Estimates, from a fitted model

# ML-estimated unit-cell parameter a [Å]; ML-estimated θ_D [K]; ML-estimated formation enthalpy [eV/atom]
Sm5Si6Al12Mn5Fe4 (P4/mmm) is 6.51, 430, -0.51
Cu3Ga10Nd16 (P-62m) is 9.05, 220, -0.57
PbMn0.8Mg0.2C2O6 (R-3m) is 5.508, 360, -1.7
BiLaS (P-6m2) is 4.269, 220, -1.6
Zr0.1Hf0.9Ge0.92Te (P4/nmm) is 3.862, 290, -0.8
AuNdNi4 (F-43m) is 5.941, 310, -0.33
Ni6Ge2.2P0.8 (P-62m) is 6.71, 340, -0.36
MgTe0.5Se0.5 (F-43m) is 5.794, 220, -1.3
Ce0.6Gd0.4CuAl3 (I4mm) is 4.761, 380, -0.46
BaCrNdO4 (I4/mmm) is 4.069, 430, -3.1
LaLiS2 (R-3m) is 4.359, 300, -2.1
Mg3Ru (P63cm) is 6.014, 360, -0.08
CrHo6O12 (R-3) is 9.41, 400, -3.5
La2MnO12S2Sr2 (R-3m) is 6.45, 380, -2.8
CaFe2As1.97Sb0.03 (I4/mmm) is 3.902, 250, -0.58
FeP2Tm6 (P-62m) is 8.59, 250, -0.8